Machine-learning estimates, not calculations

film of bcc W(110) on cubic NaCl(110) / ML-predicted r2SCAN+rVV10 (remark: this method failed a lab check: work of separation) / work of interfacial separation: 0.58 J m⁻²
R-3m B(01-12) on Pmc21 ScAlN2(010) [wurtzite (10-10)] / ML-predicted r2SCAN+rVV10 / work of interfacial separation: 3.08 J m⁻²
film of orthorhombic Pb3O4(110) on orthorhombic SrZnO2(001) / ML-predicted r2SCAN+rVV10 / work of interfacial separation: 0.92 J m⁻²
film of rhombohedral MoB2(10-14) on cubic ErSb(100) / ML-predicted r2SCAN+rVV10 / work of interfacial separation: 1.83 J m⁻²
film of hexagonal Ti2AlC(0001) on double perovskite Ca3WO6(010) / ML-predicted r2SCAN+rVV10 (remark: this method failed a lab check: work of separation) / work of interfacial separation: 2.96 J m⁻²
film of PbFCl-type NdOCl(001) on orthorhombic CoAsS(010) / ML-predicted r2SCAN+rVV10 / work of interfacial separation: 0.78 J m⁻²
film of hexagonal Zr(10-11) on rhombohedral NiS(10-11) / ML-predicted r2SCAN+rVV10 / work of interfacial separation: 4.14 J m⁻²
film of hexagonal Nb3Te4(10-10) on cubic RbI(110) / ML-predicted r2SCAN+rVV10 (remark: this method failed a lab check: work of separation) / work of interfacial separation: 0.46 J m⁻²
film of PbFCl-type NdOCl(001) on cubic BaSnO3(110) / ML-predicted r2SCAN+rVV10 / work of interfacial separation: 1.1 J m⁻²
I4/m Nb5Se4(110) on P42/mnm Ti2N(111) / ML-predicted r2SCAN+rVV10 / work of interfacial separation: 2.38 J m⁻²
film of hexagonal Ni3N(11-21) on bcc Mo(100) / ML-predicted r2SCAN+rVV10 / work of interfacial separation: 4.63 J m⁻²
film of tetragonal CuMnAs(001) on tetragonal Cu2CdSiTe4(103) / ML-predicted r2SCAN+rVV10 (remark: this method failed a lab check: work of separation) / work of interfacial separation: 1.69 J m⁻²
film of tetragonal Ga2AsP(001) [zincblende (100)] on tetragonal PbClF(001) / ML-predicted r2SCAN+rVV10 / work of interfacial separation: 0.55 J m⁻²
film of hexagonal AuSn(0001) on rock-salt TbTe(100) / ML-predicted r2SCAN+rVV10 / work of interfacial separation: 1.5 J m⁻²
film of cubic BaNbO3(111) on hexagonal La(0001) / ML-predicted r2SCAN+rVV10 / work of interfacial separation: 2.15 J m⁻²
film of tetragonal Cr5B3(001) on TiO2(112) (I4_1/amd) / ML-predicted r2SCAN+rVV10 (remark: this method failed a lab check: work of separation) / work of interfacial separation: 2.85 J m⁻²
film of hexagonal AlB2(0001) on cubic PrB6(111) / ML-predicted r2SCAN+rVV10 / work of interfacial separation: 2.41 J m⁻²
film of cubic SrTiO3(100) on cubic TiPtGe(100) / ML-predicted r2SCAN+rVV10 / work of interfacial separation: 1.49 J m⁻²
film of tetragonal TaAs(001) on tetragonal Zr3GeO8(101) / ML-predicted r2SCAN+rVV10 (remark: this method failed a lab check: work of separation) / work of interfacial separation: 0.39 J m⁻²
Fm-3m CoSi2(111) on I-42d ZnCN2(110) / ML-predicted r2SCAN+rVV10 (remark: this method failed a lab check: work of separation) / work of interfacial separation: 0.79 J m⁻²
I4/mcm Mo5Si3(101) on Imm2 Cu2SnTe3(121) / ML-predicted r2SCAN+rVV10 / work of interfacial separation: 2.75 J m⁻²
film of cubic TmAu(110) on cubic ZnSe(110) / ML-predicted r2SCAN+rVV10 (remark: this method failed a lab check: work of separation) / work of interfacial separation: 1.44 J m⁻²
film of trigonal SrSb2O6(10-12) on ferroelectric orthorhombic ZrO2(100) / ML-predicted r2SCAN+rVV10 / work of interfacial separation: 1.61 J m⁻²
film of hexagonal La(0001) on cubic CoGa(110) / ML-predicted r2SCAN+rVV10 / work of interfacial separation: 2.8 J m⁻²
film of tetragonal TlInSe2(211) on trigonal MgBe2N2(10-11) / ML-predicted r2SCAN+rVV10 / work of interfacial separation: 0.45 J m⁻²
film of cubic K2SiF6(111) on hexagonal MoS2(0001) / ML-predicted r2SCAN+rVV10 / work of interfacial separation: 0.22 J m⁻²
film of orthorhombic CuTe(001) on tetragonal HfSiS(001) / ML-predicted r2SCAN+rVV10 / work of interfacial separation: 0.32 J m⁻²
film of trigonal CaMg2N2(10-11) on rock-salt KI(100) / ML-predicted r2SCAN+rVV10 / work of interfacial separation: 0.27 J m⁻²
film of hexagonal V2AlC(0001) on cubic SrZrO3(100) / ML-predicted r2SCAN+rVV10 (remark: this method failed a lab check: work of separation) / work of interfacial separation: 2 J m⁻²
film of hexagonal Zr5Si3(10-11) on hexagonal NbAu2(10-10) / ML-predicted r2SCAN+rVV10 / work of interfacial separation: 4.1 J m⁻²
film of rhombohedral As(0001) on orthorhombic Zr3AlN(021) / ML-predicted r2SCAN+rVV10 / work of interfacial separation: 2 J m⁻²
Rh(001) on anti-CdI2-type Nb2C(01−12) / ML-predicted r2SCAN+rVV10 (remark: this method has passed no lab check, and failed one on pairs that react) / work of separation (WoS): 4.66 J m⁻²